- ZrInAl2 (P4/mmm): ML-r²SCAN estimated band gap 0.0 eV
- In8Ga2SiMo4P (P-6m2, No. 187), (10-12) facet: ML-r²SCAN surface energy 1.0 J/m²